Estimates from a network trained on simulations for possibly hypothetical materials (not first-principles results)

With ML-r2SCAN+rVV10, we obtain for CdClHS (P6_3mc, no. 186) an estimated band-gap energy (incl. SOC) of 2.8 eV.